Estimates for ideal, clean interfaces

Compound  Method  Remark  Interfacial work of separation [J/m²]
VNi₃(001) (I4/mmm)/CaSnO₃(010) (Pnma) interface  estimated r2SCAN+rVV10  this method failed a lab check: work of separation  3.43
P-3m1 MgBr2(0001) on Pnma SnS(100)  estimated r2SCAN+rVV10  -  0.23
Fm-3m Ni(111) on Pm-3m BaSnO3(110)  estimated r2SCAN+rVV10  this method failed a lab check: work of separation  1.96
TiGe₂(111) (Fddd)/FeRh(100) (Pm3̄m) interface  estimated r2SCAN+rVV10  -  3.04